Properties predicted by machine learning

1. monoclinic HfBaSi2O7 (C2), neutral V_O center, O-rich limit: ML-r2SCAN meta-GGA defect formation enthalpy ΔHf 5.92 eV
2. monoclinic Ta2Ti2Si3Rh (C2/m), neutral V_Ta center, Ta-rich limit: ML-r2SCAN meta-GGA defect formation enthalpy ΔHf 2.56 eV
3. La3CoSn7 (Amm2), neutral Sn vacancy, Sn-rich: ML-r2SCAN meta-GGA defect formation enthalpy ΔHf 0.94 eV
4. monoclinic EuHAsO4 (P2/c), neutral V_O center, O-rich limit: ML-r2SCAN meta-GGA defect formation enthalpy ΔHf 1.90 eV
5. rhombohedral BiAlZnTe (R3m), neutral V_Zn center, Zn-rich limit: ML-r2SCAN+rVV10 defect formation enthalpy ΔHf 1.24 eV
6. tetragonal HfSi2O6 (P-421m), neutral V_O center, O-rich limit: ML-r2SCAN meta-GGA defect formation enthalpy ΔHf 5.78 eV
7. BaIr2In5 (Immm), neutral In vacancy, In-rich: ML-r2SCAN meta-GGA defect formation enthalpy ΔHf 1.75 eV
8. cubic Zn6Fe (Fm-3m), neutral V_Fe center, Fe-rich limit: ML-r2SCAN meta-GGA defect formation enthalpy ΔHf 0.67 eV
9. NbW3C3 (Pm-3m), neutral C vacancy, C-rich: ML-r2SCAN meta-GGA defect formation enthalpy ΔHf -0.23 eV
10. orthorhombic Re6C2N (Cmcm), neutral V_N center, N-rich limit: ML-DFT-LDA defect formation enthalpy ΔHf 2.22 eV
11. cubic MnCu4Sc (F-43m), neutral V_Cu center, Cu-rich limit: ML-r2SCAN meta-GGA defect formation enthalpy ΔHf 1.25 eV
12. monoclinic Ti7Ga2Se6 (C2/m), neutral V_Ga center, Ga-rich limit: ML-r2SCAN meta-GGA defect formation enthalpy ΔHf 2.10 eV
13. triclinic Ag16B15NO32 (P1), neutral V_B center, B-rich limit: ML-r2SCAN meta-GGA defect formation enthalpy ΔHf 6.86 eV
14. orthorhombic Cu3Rh (Cmmm), neutral V_Rh center, Rh-rich limit: ML-r2SCAN meta-GGA defect formation enthalpy ΔHf 1.19 eV
15. monoclinic Mo4Cr5O12 (C2/m), neutral V_O center, O-rich limit: ML-r2SCAN meta-GGA defect formation enthalpy ΔHf 4.80 eV
16. Cu4TiSe4 (I-42m), neutral Se vacancy, Se-rich: ML-r2SCAN+rVV10 defect formation enthalpy ΔHf 3.67 eV
17. Pb2WO5 (C2/m), neutral O vacancy, O-rich: ML-r2SCAN meta-GGA defect formation enthalpy ΔHf 4.16 eV
18. cubic Gd3P4 (I-43d), neutral V_P center, P-rich limit: ML-r2SCAN+rVV10 defect formation enthalpy ΔHf 0.82 eV
19. C10H10N4O4S2 (P21/c), neutral C vacancy, C-rich: ML-r2SCAN meta-GGA defect formation enthalpy ΔHf 0.33 eV
20. Lu2Ti2In3Se2O9 (R3m), neutral Ti vacancy, Ti-rich: ML-r2SCAN meta-GGA defect formation enthalpy ΔHf 5.63 eV
21. tetragonal GaCuPb2O3S (P4/nmm), neutral V_Cu center, Cu-rich limit: ML-r2SCAN meta-GGA defect formation enthalpy ΔHf 0.17 eV
22. rhombohedral CaBaSe2 (R3m), neutral V_Ba center, Ba-rich limit: ML-r2SCAN meta-GGA defect formation enthalpy ΔHf 6.70 eV
23. trigonal Pd2KSe3 (P-3m1), neutral V_Pd center, Pd-rich limit: ML-r2SCAN meta-GGA defect formation enthalpy ΔHf 1.99 eV
24. LaZr2Cu6As3P3 (I4mm), neutral Zr vacancy, Zr-rich: ML-r2SCAN meta-GGA defect formation enthalpy ΔHf 3.10 eV